Formula & Functional & Remark & Effective gate work function φm,eff [eV] \\
\hline
MoZr on amorphous SiO2 & ML-r²SCAN & a learned potential made the glass; this method failed a lab check & 3.69 \\